Calculated results with some random noise added

{"formula": "monoclinic zirconia", "sg": "P2₁/c, no. 14", "case": "La_Zr–Hᵢ center", "xc": "approximate HSE06 hybrid DFT", "complex binding energy (positive if bound) for Fermi energy at the conduction band edge [eV]": -0.31}
{"formula": "zinc-blende SiGe", "sg": "F-43m", "case": "B on Ge's site next to a vacancy of Ge, an ordered alloy", "xc": "approximate HSE06 hybrid DFT", "remark": "B_Ge–v_Ge(-2) can rearrange into a lower defect; v_Ge(-1) can rearrange into a lower defect", "complex binding energy (positive if bound) for B_Ge′ + V_Ge′ -> (B_Ge-V_Ge)′′ [eV]": -0.18}
{"formula": "diamond cubic Si", "sg": "Fd-3m", "case": "In on Si's site next to interstitial F", "xc": "approximate HSE06 hybrid DFT", "complex binding energy (positive if bound) for Fermi energy at the conduction band edge [eV]": 0.54}
{"formula": "boron nitride", "sg": "F-43m, no. 216", "case": "Be_B–V_B center", "xc": "approximate HSE06 hybrid DFT", "remark": "Be_B–v_B can rearrange into a lower defect", "complex binding energy (positive if bound) for Be_B′ + V_B× -> (Be_B-V_B)′ [eV]": 0.65}
{"formula": "HZO", "sg": "Pc, no. 7", "case": "W_Hf–V_Hf center, ordered arrangement of the alloy atoms", "xc": "approximate HSE06 hybrid DFT", "remark": "W_Hf–v_Hf can rearrange into a lower defect; a level of W_Hf–v_Hf may be missing", "transition level ε(2-/3-) measured from the VBM [eV]": 3.75}
{"formula": "β-gallium oxide", "sg": "C2/m, no. 12", "case": "C_O–C_O center", "xc": "approximate HSE06 hybrid DFT", "transition level ε(-/2-) measured down from the CBM [eV]": 0.54}
{"formula": "α-quartz silica", "sg": "P3₂21, no. 154", "case": "Ge_Si–Sn_Si center", "xc": "approximate HSE06 hybrid DFT", "transition level ε(0/-) measured from the VBM [eV]": 5.95}
{"formula": "germanium dioxide", "sg": "P4₂/mnm, no. 136", "case": "diffusion of interstitial Au, rutile, q = +1", "xc": "approximate r2SCAN meta-GGA", "[0 0 1] migration barrier [eV]": 0.5}
{"formula": "zinc selenide", "sg": "F-43m, no. 216", "case": "diffusion of interstitial Li, zinc-blende, q = +1", "xc": "approximate HSE06 hybrid DFT", "ΔE_m for 3D migration [eV]": 0.01}
{"formula": "alpha-alumina", "sg": "R-3c, no. 167", "case": "Ti_Al–Hᵢ center", "xc": "approximate HSE06 hybrid DFT", "transition level ε(0/-) measured from the VBM [eV]": 5.25}
{"formula": "wurtzite gallium nitride", "case": "B_Ga–O_N center", "xc": "approximate HSE06 hybrid DFT", "complex binding energy (positive if bound) for Fermi energy at the conduction band edge [eV]": 0.75}
{"formula": "m-hafnium oxide", "case": "Ba_Hf–S_O center", "xc": "approximate HSE06 hybrid DFT", "remark": "the host may rearrange around Ba_Hf(0)", "complex binding energy (positive if bound) for Ba_Hf× + S_O•• -> (Ba_Hf-S_O)•• [eV]": 3.87}
{"formula": "MgO", "sg": "Fm-3m", "case": "Li migration by the interstitial mechanism, rock-salt, charge +1", "xc": "approximate r2SCAN meta-GGA", "ΔE_m for 3D migration [eV]": 1.3}
{"formula": "bixbyite indium oxide", "sg": "Ia-3, no. 206", "case": "Mg_In–V_O center", "xc": "approximate HSE06 hybrid DFT", "complex binding energy (positive if bound) for neutral pair from neutral constituents [eV]": 2.27}
{"formula": "wurtzite aluminum nitride", "case": "Hf_Al–V_Al center", "xc": "approximate HSE06 hybrid DFT", "transition level ε(0/-) measured from the VBM [eV]": 1.75}
{"formula": "β-silicon nitride", "sg": "P6₃/m, no. 176", "case": "B_Si–B_Si center", "xc": "approximate HSE06 hybrid DFT", "remark": "the host may rearrange around B_Si–B_Si(0)", "transition level ε(0/-) measured down from the CBM [eV]": 4.76}
{"formula": "sinoite (disilicon dinitride oxide)", "case": "N_O–V_O center", "xc": "approximate HSE06 hybrid DFT", "complex binding energy (positive if bound) for N_O× + V_O• -> (N_O-V_O)• [eV]": 0.6}
{"formula": "cubic zinc sulfide", "case": "Na_Zn–Na_Zn center", "xc": "approximate HSE06 hybrid DFT", "complex binding energy (positive if bound) for Na_Zn′ + Na_Zn′ + 2 h⁺ -> (Na_Zn-Na_Zn)× [eV]": 1.67}
{"formula": "4H-silicon carbide", "sg": "P6₃mc, no. 186", "case": "Fᵢ–Oᵢ center", "xc": "approximate HSE06 hybrid DFT", "transition level ε(+/-) measured down from the CBM [eV]": 2.26}
{"formula": "cadmium telluride", "sg": "F-43m, no. 216", "case": "diffusion of interstitial Cl, zinc-blende, q = +1", "xc": "approximate HSE06 hybrid DFT", "ΔE_m for 3D migration [eV]": 0.77}
{"formula": "tin monoxide", "sg": "P4/nmm, no. 129", "case": "diffusion of interstitial Si, tetragonal, q = 0", "xc": "approximate r2SCAN meta-GGA", "remark": "In r2SCAN a form with the displaced host atom further from the guest, or the host further rearranged, lies up to 0.2 eV below the lowest compact form; In r2SCAN, at the lowest form, the triplet lies only +0.07 eV from the closed shell before it relaxes, and no path was calculated in it", "migration barrier in the (0 0 1) plane [eV]": 1.81}
{"formula": "IGZO", "sg": "P2/m, no. 10", "case": "F_O–Sn_Ga center, ordered arrangement of the alloy atoms", "xc": "approximate HSE06 hybrid DFT", "complex binding energy (positive if bound) for neutral pair from neutral constituents [eV]": -0.41}
{"formula": "antiferrodistortive strontium titanate", "case": "Fe_Ti–V_O center", "xc": "approximate HSE06 hybrid DFT", "remark": "sensitive to the host's soft mode; the perfect host can distort, which the reference lacks", "complex binding energy (positive if bound) for neutral pair from neutral constituents [eV]": 3.45}
{"formula": "cubic gallium arsenide", "case": "Ga_As–In_Ga center", "xc": "approximate HSE06 hybrid DFT", "complex binding energy (positive if bound) for Ga_As′ + In_Ga× -> (Ga_As-In_Ga)′ [eV]": -0.26}
{"formula": "lanthanum oxide", "sg": "P-3m1, no. 164", "case": "vacancy-mediated C diffusion on the O sublattice, hexagonal, q = 0", "xc": "approximate r2SCAN meta-GGA", "migration barrier in the (0 0 1) plane [eV]": 1.05}
{"formula": "2H-WS2", "sg": "P63/mmc", "case": "N on S's site next to Nb on W's site", "xc": "approximate HSE06 hybrid DFT", "complex binding energy (positive if bound) for N_S′ + Nb_W′ -> (N_S-Nb_W)′′ [eV]": -0.57}